These calculated values have been blurred a little, so none is exact

When a complex of Zr substituting for Hf and a missing Hf atom in monoclinic HfO<sub>2</sub> in #14 is calculated with approximate HSE06 (remark: the host may rearrange around Zr_Hf–v_Hf(+1); a lower state of Zr_Hf–v_Hf(+1) may be missing; the host may rearrange around Zr_Hf–v_Hf(0)), the transition level ε(+1/0) measured from the VBM is 0.21 eV.